C14H23SO2 in P-1 by ML-r²SCAN+rVV10 => valence band DOS mass 8.6 m_e
BaLaMn4Rh12 in Fm-3m by ML-r2SCAN => VLT (10 nm film) 21.7 %
Zr8N7 in P4/mmm by ML-r2SCAN => localized surface plasmon resonance quality factor −ε1/ε2 at 633 nm 1.38
C8H10Br2CdN6O2 in P-1 by ML-r²SCAN+rVV10 shifted to the HSE06 gap => refractive index in the long-wavelength limit 1.78